Machine-learning estimates, not calculations

Compound; Symmetry; Case; Method; Result
InP; F-43m; K migration by the interstitial mechanism, zinc-blende, charge +1; estimated r2SCAN; energy barrier for diffusion (excluding formation) 1.19 eV
MgO; Fm-3m; S interstitial [-2], rock-salt; ML-predicted HSE06; rate-limiting migration barrier 1.85 eV
BeO; -; C substituting Be and migrating via a Be vacancy in the 0 charge state, wurtzite; ML-r2SCAN; rate-limiting migration barrier 2.56 eV
rhombohedral LaAlO3; -; H in interstitial configuration [+1]; ML-r2SCAN; migration enthalpy 0.81 eV
GeO2; P3121; N migration by the interstitial mechanism, α-quartz, charge +1; estimated HSE06; activation energy for migration 1.66 eV
Si2N2O; -; Hf_i, q = 0, orthorhombic; surrogate r2SCAN; migration barrier 1.11 eV
SiC; F-43m; interstitial F atom in charge state +1, 3C; surrogate r2SCAN; migration barrier 2.31 eV
CdTe; -; +1 state of mobile interstitial Br, zinc-blende; ML-predicted r2SCAN; hopping barrier for long-range diffusion 0.58 eV
NiSi; Pnma; W_Ni bound to a nearest-neighbour Ni vacancy, orthorhombic; estimated r2SCAN; rate-limiting migration barrier 2.44 eV
zinc-blende ZnS; -; Li_Zn + V_Zn complex with charge -3; ML-predicted r2SCAN; migration enthalpy 1.19 eV
ZrO2; P21/c; mobile interstitial Ba in charge state +2, monoclinic; ML-r2SCAN; migration energy 2.06 eV
Au; Fm-3m; Zn hopping via vacancies, fcc, on Au's site, paired with a vacancy of Au; ML-predicted r2SCAN; hopping barrier for long-range diffusion 0.7 eV
GaAs; -; diffusing Hf interstitials in the +1 charge state, zinc-blende; surrogate r2SCAN; energy barrier for diffusion (excluding formation) 1.95 eV
wurtzite GaN; -; Ru in interstitial configuration, q = +4; surrogate r2SCAN; migration barrier 2.14 eV
zirconium silicate; I4₁/amd; interstitial vanadium diffusion, zircon-type, +3 charge state; ML-estimated r2SCAN; migration barrier 0.81 eV
ZnO; P63mc; vanadium migration by the interstitial mechanism, wurtzite, charge 0; surrogate DFT-r2SCAN; migration barrier 0.93 eV